AlₓGa₁₋ₓSb (x = 0.625)/HgₓCd₁₋ₓS (x = 0.6875) heterojunction on a (001) GaSb substrate | ML-HSE06+SOC (remark: this method failed a lab check) | CBO (second layer − the first layer) -1.53 eV
stack of two MgMoTeO₆ monolayers | ML-r²SCAN+rVV10 (remark: this method failed a lab check) | work of adhesion (Wad) 0.513 J/m2
tetragonal Lu₄NbV₂As₄O₂₀ in I4/mmm, neutral Lu vacancy, Lu-rich growth conditions | ML-r²SCAN+U | ΔEf 8.79 eV
MgInAlTe4 in I-4 | ML-r²SCAN+rVV10 (remark: without LO-TO splitting) | highest-frequency Γ mode without LO–TO splitting 326 cm-1